* NbSe₃ (P2₁/m): ML-vdW-DF3-opt2 predicted electronic band gap 0.00 eV
* MgIn₂Ga₈GeAs₁₂ (I4̄m2): ML-r2SCAN+rVV10 predicted electronic band gap 0.51 eV